Machine-learning estimates, not calculations

α-quartz GeO2, Pd_i migration, q=+1 / estimated r2SCAN meta-GGA / migration barrier: 0.49 eV
theta-Al2O3 (C2/m), Cl–Hf defect pair (ClO–HfAl) / estimated HSE06 hybrid DFT / E_bind (positive means attraction) for neutral pair from neutral constituents: 1.96 eV